According to ML-r²SCAN+rVV10, Al1 Mn1 S7 Sm3(11-21) [P63] (from the bulk band edges) (remark: 4f levels left out) has a valence band maximum below the vacuum level of 5.49 eV. According to ML-r2SCAN meta-GGA, Sr2Zr2Fe5Si5 [P-6m2] has a ρ(300 K) of 81 micro-ohm cm. According to ML-r2SCAN meta-GGA, TcCoSi [Pnma] has a bulk elastic modulus of 257 GPa. According to an ML model of a learned potential, amorphous As31S59Te10 has a volumetric mass density of 3.22 g/cm3.